Estimated by a model fitted to DFT

{"formula": "diamond cubic Si", "case": "Mn_i defect immediately neighbouring interstitial Li", "xc": "ML-estimated HSE06", "binding energy of the 0 complex [eV]": 0.49}
{"formula": "wurtzite GaN", "sg": "P63mc", "case": "nearest-neighbour configuration of a single Li interstitial and a vacancy left by a missing N atom", "xc": "ML-HSE06", "charge-conserving binding energy for v_N(0) + Li_i(+1) → v_N–Li_i(+1) [eV]": 0.51}